Note: every value here is a machine-learned estimate of the named method's result; none was calculated or measured. Some random noise has been added.

With the surrogate HSE functional, the binding energy (positive if they attract) (between neutral defects) for hafnium at the silicon position neighboring the aluminum interstitial (Hf_Si–Al_i) in 4H-silicon carbide works out to about 0.8 eV.
The value we adopt for the surrogate r²SCAN+rVV10 work of separation (relaxed separated slabs minus the joined interface, per unit area, with the impurity on its preferred side) of the Pb (111)/B-terminated ZrB2 (0001) interface after the addition of 2.6e14 B atoms per square centimetre (remark: this method has passed no lab check, and failed one on pairs that react) is 1.5 J/m².
The surrogate HSE value of the Eb (isolated defects minus complex) for neutral pair from neutral constituents for the Bi–Ga complex (Bi_{S}–Ga_{Zn}) in zinc blende ZnS is 3.36 eV.
Based on surrogate r²SCAN+rVV10, the work of separation (relaxed, with the impurity staying on whichever surface gives the lower energy) for an interface holding 13.3 B atoms per square nanometre between Ni (001) and N-terminated ε-TaN-structured TaN (11-21) (remark: this method has passed no lab check, and failed one on pairs that react) is estimated at 2.9 J/m².
Q: What is the surrogate HSE stepwise interstitial binding energy for the Pt interstitial added to a complex of one vacancy and one Te on adjoining lattice sites in diamond-cubic germanium (Fd$\bar{3}$m) (remark: all defects neutral)? A: 3.5 eV.
Within the surrogate HSE approximation, the binding energy Eb (neutral defects, energy cost of separating the pair) for a Fe_Si-Sr_Ge pair in zincblende SiGe (No. 216, modeled as an ordered alloy) takes the value 1.81 eV.
Estimated binding energy Eb for neutral defects (energy cost of separating the pair) for C_Si–Cr_Si in quartz (SiO2) (P3_221) (surrogate HSE): 1.5 eV.
For the In_Ge substitutional defect at the interface of Hf5Si3 on Ge (111) (remark: an idealized interface), the best-site segregation energy (interface minus semiconductor interior) expected from surrogate r²SCAN is -0.77 eV.
The surrogate HSE functional places the association energy (energy cost of separating the pair) for neutral pair from neutral constituents for the Ta-Ta pair ($\mathrm{Ta_{i}}$–$\mathrm{Ta_{i}}$) in zinc-blende Si$_{0.5}$Ge$_{0.5}$ (F$\bar{4}$3m, an ordered alloy) at about 1.12 eV.
Within the surrogate r²SCAN approximation, the film-substrate work of separation (including relaxation, with the impurity remaining on the surface where it is more stable) for baddeleyite-structured ZrO2 (-111) coated with CoAl (110), with O impurities at 9.0e14 cm⁻² at the boundary (remark: not checked against measurements) takes the value 1.01 J/m².
Checked the surrogate HSE stepwise interstitial binding energy for the defect in Si-I made by adding one Pt atom in an interstitial position to a vacancy with four Ge on neighbouring lattice sites (remark: all defects neutral) and got 4.1 eV.
For substitutional Ga on the Si site at the interface between RhGa and Si (111) (remark: an idealized interface), the interface segregation energy (referenced to the dopant inside the semiconductor, negative if the best interface site attracts it) at the surrogate r²SCAN level of theory is -1.3 eV.
According to surrogate HSE, the incremental binding energy (separate cluster and interstitial minus the combined complex, all neutral) for an interstitial vanadium atom added to a monovacancy with three Se substituted in its first shell in diamond-cubic germanium (Fd-3m) equals 2.2 eV.
The surrogate HSE prediction for the binding energy for neutral defects (positive if bound) of the V_{Ga}-Se_{O} complex in monoclinic Ga₂O₃ is 4.3 eV.
In surrogate HSE, the incremental interstitial binding energy associated with the Co_i defect attached to a dopant-vacancy complex of composition Ga4V in diamond-cubic Ge (Fd-3m) (remark: all defects neutral) is 2.16 eV.
In the surrogate HSE description of an As–Ta defect pair (As_O–Ta_i) in rutile germanium dioxide, the binding energy (positive if they attract) (between neutral defects) is about 2.5 eV.
Estimated binding energy for neutral pair from neutral constituents (energy released on pairing) for a complex of Li in an interstitial position and Mo in an interstitial position (Li_i–Mo_i) in gallium nitride (surrogate HSE): 0.75 eV.
Our surrogate HSE estimate of the association energy for neutral defects (energy cost of separating the pair) for the Si_O–V_O complex in C-type Sc2O3 is 3.5 eV.
